# Output of a DFT surrogate for real and hypothetical materials (not first-principles results)

ML-DFT (r2SCAN) run on Sc4Zr3Ho2 in P6/mmm finished: bulk modulus K = 62 GPa